Estimated by a model fitted to DFT

surrogate HSE06 run on sinoite (disilicon dinitride oxide), (Co_i–C_N) defect complex (remark: shallow levels aren't counted) finished: charge-state transition level (0/−2) referenced to the VBM = 5.89 eV
surrogate HSE06 run on α-quartz silicon(IV) oxide, (F_i–C_i) defect complex finished: binding energy of the complex (positive = bound) for C_i^0 + F_i^-1 ⇌ (C_i-F_i)^-1 = 1 eV
surrogate HSE06 run on rock salt magnesium monoxide, (V_O–P_O) defect complex finished: binding energy of the complex (positive = bound) for p-type limit, EF = Ev = -2.24 eV
ML-predicted HSE06 run on monoclinic hafnium(IV) oxide [P2_1/c, #14], (Fe_i–Ta_Hf) defect complex finished: binding energy of the complex (positive = bound) for n-type limit, EF = Ec = 0.23 eV
ML-HSE06 run on bixbyite diindium trioxide [Ia-3, #206], (V_O–P_O) defect complex finished: binding energy of the complex (positive = bound) for P_O^+3 + V_O^+2 ⇌ (P_O-V_O)^+5 = -1.18 eV
surrogate HSE06 run on molybdenite (moly disulfide) [P6_3/mmc, #194], (Si_S–N_S) defect complex (remark: shallow levels aren't counted) finished: charge-state transition level (+1/0) referenced to the VBM = 0.05 eV
estimated HSE06 run on alpha-Al2O3 [R-3c], vacancy of Al next to interstitial vanadium (V, which isn't a vacancy) finished: binding energy of the complex (positive = bound) for V_Al^-3 + vanadium_i^+3 ⇌ (V_Al-vanadium_i)^0 = 4.96 eV
surrogate r2SCAN run on 3C-carborundum, diffusion of the Ti_C-V_C complex, neutral charge state finished: migration barrier = 5.29 eV
ML-estimated r2SCAN run on zinc blende ZnS, diffusion of the Br_S-V_S complex, 1- charge state finished: migration barrier = 2.8 eV
ML-predicted HSE06 run on h-boron nitride, (O_N–Cd_B) defect complex (remark: shallow levels aren't counted) finished: charge-state transition level (0/−1) under the CBM = 0.25 eV
ML-HSE06 run on rutile germanium(IV) oxide, (Sn_Ge–P_O) defect complex (remark: shallow levels aren't counted) finished: charge-state transition level (+1/0) referenced to the VBM = 1.51 eV
ML-predicted HSE06 run on beta-trisilicon tetranitride [P6_3/m, #176], (Li_i–Sn_Si) defect complex finished: binding energy of the complex (positive = bound) for neutral defects = 1.04 eV